## Re₃Nb₂Al (Cmmm, orthorhombic)
ML-r²SCAN results
shear modulus: 123 GPa

## Zr₈C₅ (C2/m, monoclinic)
ML-r²SCAN results
shear modulus: 94 GPa